Approximate values from a learned model for materials that may not exist.

At the ML-HSE06 hybrid DFT level, Co₄Nb₂O₉ in #148 shows an electronic permittivity of 4.90.